Properties predicted by machine learning for possibly hypothetical materials (not simulated directly).

ML-r2SCAN+rVV10 gives orthorhombic Ca3NiP in Pmn21 a resistivity–mean free path product along the best axis of 30.9 ×10⁻¹⁶ Ω m².
ML-DFT (PBEsol) predicts that H2Mo2C3 in C2/m has a ρ_calc of 6.26 g/cm3.
ML-r2SCAN+U predicts that orthorhombic FeGdO6W in P2221 has a VB1–VB2 splitting in the spin channel of the VBM of 0.000 eV.
ML-r2SCAN+rVV10 gives tetragonal BiSn2Y in P4/mmm an Im ε_inter at ħω = 1.25 eV of 33.4.
ML-r2SCAN meta-GGA gives Nb4Zn5FePd3W5 in Pmm2 a mean imaginary dielectric constant ε₂ due to interband transitions at wavelengths of 800 to 2500 nm of 51.8.
ML-r2SCAN+U predicts that trigonal O8Sb2SnTi in P-31m has a Debye temperature TD of 483 K.
ML-r2SCAN+rVV10 with HSE06 band edges predicts that a H interstitial defect (H_i) in orthorhombic CdCu2GeSe2Te2 in Fmm2 (in the growth that favours it most) (remark: further charges may be stable) has a formation energy at the VBM for charge state -1 of 2.51 eV.
ML-r2SCAN+rVV10 predicts that triclinic As4CuSn2Zn in P-1 has a mean imaginary dielectric constant ε₂ due to interband transitions at wavelengths of 800 to 2500 nm of 8.4.
ML-r2SCAN+rVV10 with HSE06 band edges gives Pm-3m FeNi3(100) on Immm Li2PdO2(011) (remark: this method failed a lab check) a p-SBH of 2.16 eV.
ML-r2SCAN meta-GGA predicts that hexagonal CaLa2Sr2Y in P63/mmc has a reflectivity (450 nm) of 58.4 %.
ML-r2SCAN meta-GGA gives tetragonal LaRhSi3 in I4mm a cohesive energy including spin-orbit coupling of 5.44 eV/atom.
ML-r2SCAN meta-GGA gives orthorhombic BIr2Mg2 in Cmmm a universal anisotropy of 2.03.